Surrogate-model predictions

surrogate HSE06 gives the Zr_Ga substitutional defect next to Mo substituting for Ga in beta-Ga2O3 (remark: shallow levels aren't counted) a position of the +2/+1 level above the VBM of 2.76 eV.
surrogate HSE06 gives the nearest-neighbour pair of the Na interstitial and the W-on-Hf substitution in monoclinic HfO2 in P21/c a binding energy associated with W_Hf(+1) + Na_i(+1) → W_Hf–Na_i(+2) of -0.04 eV.
ML-r2SCAN predicts that Bi(C) diffusing via V(C), q = +1 in SiC (4H) has an energy barrier for diffusion (excluding formation) of 6.04 eV.
estimated HSE06 predicts that the Y_Al-Al_i pair in θ-Al2O3 in C2/m (remark: shallow levels aren't counted) has a transition level above valence band (+3/+2) of 4.53 eV.
ML-predicted HSE06 predicts that a Ni_i interstitial paired with a nickel interstitial in C in Fd-3m (remark: shallow levels aren't counted) has a -1/-2 level relative to the VBM of 5 eV.
estimated HSE06 gives the Si-on-Ga substitution in the first coordination shell of Cl occupying one N site in α-GaN an energy lowering upon pairing, Cl_N(0) + Si_Ga(+1) → Cl_N–Si_Ga(+1) of 0.13 eV.
ML-HSE06 predicts that Lu on the Zr site next to Ta replacing a Zr atom in HfZrO4 in Pc (an ordered alloy) (remark: shallow levels aren't counted) has a -1/-2 level relative to the VBM of 5.28 eV.
ML-predicted HSE06 gives substitutional Si on the Zr site adjacent to one H atom in an interstitial position in monoclinic ZrO2 (remark: shallow levels aren't counted) a transition level above valence band (+1/-1) of 3.61 eV.
ML-estimated HSE06 gives one N atom in an interstitial position adjacent to the Cr_i defect in silicon (remark: shallow levels aren't counted) a transition level for +1/0 relative to the VBM of 0.42 eV.
ML-HSE06 gives the nearest-neighbour pair of Ba on the Ge sublattice and a single As atom replacing Si in zinc-blende SiGe in F-43m (an ordered alloy) a binding energy evaluated at the valence band's top of 0.33 eV.
ML-estimated HSE06 predicts that Al-site Y paired with interstitial vanadium in wurtzite AlN has a pairing energy (Y_Al (q = 0) + vanadium_i (q = +3) → (Y_Al–vanadium_i) (q = +3), positive = bound) of 0.31 eV.
surrogate HSE06 predicts that the Cu interstitial as a nearest neighbour of the As_Si substitutional defect in α-quartz SiO2 (remark: shallow levels aren't counted) has a ε(+2/+1) measured down from the conduction band edge of 5.53 eV.
ML-predicted HSE06 gives a complex of a Ga atom occupying a B site and a S atom occupying a N site in cubic BN a binding energy (positive if they attract) (Ga_B(-1) + S_N(+1) + e⁻ → Ga_B–S_N(-1)) of 1.3 eV.